ML-DFT-r2SCAN predicts that Al and Mo on each other's sites in Mo2AlC (R-3m) (charge: 0) has an energy to exchange two nearby atoms of 1.61 eV. ML-DFT-r2SCAN predicts that Mn and Ir on each other's sites in MnIr4 (C2/m) (charge: 0) has an energy to exchange two nearby atoms of 0.19 eV. ML-DFT-r2SCAN predicts that the Ga–Ag antisite pair in monoclinic ordered Ag2In0.5Ga0.5 (C2/m) (charge: 0) has an energy to exchange two nearby atoms of 0.19 eV. ML-DFT-r2SCAN predicts that the Ga–As antisite pair in triclinic GaAsO4 (P-1) (charge: 0) has an energy to exchange two nearby atoms of 2.51 eV. ML-DFT-r2SCAN gives the Ca–K antisite pair in triclinic K2Ca14Zn4CdO37 (P1) (charge: 0) an energy to exchange two nearby atoms of 0.03 eV. ML-DFT-r2SCAN gives the Ge–Ca antisite pair in orthorhombic Ca2GeO4 (Pbca) (charge: 0) an energy to exchange two nearby atoms of 4.28 eV. ML-DFT-r2SCAN predicts that the Zn–Sn antisite pair in rhombohedral ZnSn(BO3)2 (R-3) (charge: 0) has an energy to exchange two nearby atoms of 1.47 eV. ML-DFT-r2SCAN predicts that the Sc–Y antisite pair in monoclinic YSc5As6 (C2/m) (charge: 0) has an energy to exchange two nearby atoms of 0.13 eV. ML-DFT-r2SCAN gives the Al–Fe antisite pair in triclinic Fe8Al2Mo (P-1) (charge: 0) an energy to exchange two nearby atoms of -0.10 eV. ML-DFT-r2SCAN gives the Si–Mn antisite pair in monoclinic MnNiSi2 (Cm) (charge: 0) an energy to exchange two nearby atoms of 2.00 eV. ML-DFT-r2SCAN gives the As–Ta antisite pair in tetragonal TaAs (I41md) (charge: 0) an energy to exchange two nearby atoms of 6.94 eV. ML-DFT-r2SCAN gives the Al–Sc antisite pair in rhombohedral ScAlO3 (R-3c) (charge: 0) an energy to exchange two nearby atoms of 1.70 eV. ML-DFT-r2SCAN gives Ga and V on each other's sites in V6Ga5 (P63/mmc) (charge: 0) an energy to exchange two nearby atoms of 1.58 eV. ML-DFT-r2SCAN predicts that Sb and Ir on each other's sites in HfIrSbAl (Pmmm) (charge: 0) has an energy to exchange two nearby atoms of 1.67 eV. ML-DFT-r2SCAN gives the Ti–N antisite pair in monoclinic YTi3N5 (C2/m) (charge: 0) an energy to exchange two nearby atoms of 7.67 eV. ML-r2SCAN+rVV10 gives the Cs–U antisite pair in triclinic Cs5USbICl8O4 (P-1) (charge: 0) an energy to exchange two nearby atoms of 4.27 eV. ML-DFT-r2SCAN gives the Sn–Ba antisite pair in rhombohedral BaSnO3 (R-3) (charge: 0) an energy to exchange two nearby atoms of 3.76 eV. ML-DFT-r2SCAN gives the Ga–Ir antisite pair in hexagonal ZrIrGa (P-62m) (charge: 0) an energy to exchange two nearby atoms of 1.39 eV. ML-DFT-r2SCAN gives the Pd–Al antisite pair in monoclinic Pd12CuAl3 (Pm) (charge: 0) an energy to exchange two nearby atoms of 0.62 eV. ML-DFT-r2SCAN predicts that Au and Sc on each other's sites in LiZrScCu3Au2 (P3m1) (charge: 0) has an energy to exchange two nearby atoms of 1.41 eV. ML-r2SCAN+rVV10 predicts that Te and Se on each other's sites in Si2SeTe3 (Cm) (charge: 0) has an energy to exchange two nearby atoms of 0.01 eV. ML-DFT-r2SCAN gives the Ca–Al antisite pair in tetragonal CaAlN (P4/nmm) (charge: 0) an energy to exchange two nearby atoms of 3.20 eV. ML-r2SCAN+rVV10 gives O and Si on each other's sites in Si5O7 (C2/m) (charge: 0) an energy to exchange two nearby atoms of 8.32 eV. ML-DFT-r2SCAN gives the Pd–Si antisite pair in tetragonal ScPd2Si2 (P4/nmm) (charge: 0) an energy to exchange two nearby atoms of 0.96 eV. ML-DFT-r2SCAN gives the Mo–Zr antisite pair in cubic Zr3Mo3S (Fd-3m) (charge: 0) an energy to exchange two nearby atoms of 1.75 eV. ML-DFT-r2SCAN predicts that the Pd–Mn antisite pair in tetragonal MnPd6In (P4/mmm) (charge: 0) has an energy to exchange two nearby atoms of 0.15 eV. ML-r2SCAN+rVV10 gives Y and Zn on each other's sites in Y2ZnTe4 (Fd-3m) (charge: 0) an energy to exchange two nearby atoms of 1.56 eV. ML-DFT-r2SCAN gives the Re–Ge antisite pair in hexagonal Re4Ge (P-6m2) (charge: 0) an energy to exchange two nearby atoms of 0.79 eV. ML-DFT-r2SCAN gives the Sc–B antisite pair in hexagonal Sc3SnB5 (P-6m2) (charge: 0) an energy to exchange two nearby atoms of 5.85 eV. ML-DFT-r2SCAN predicts that the Zn–Se antisite pair in rock salt ZnSe (charge: 0) has an energy to exchange two nearby atoms of 2.81 eV. ML-DFT-r2SCAN predicts that the V–Ta antisite pair in rhombohedral Li4TaV3O12 (R3) (charge: 0) has an energy to exchange two nearby atoms of 0.48 eV. ML-DFT-r2SCAN predicts that the P–Rb antisite pair in orthorhombic RbPO3 (Pnma) (charge: 0) has an energy to exchange two nearby atoms of 6.12 eV.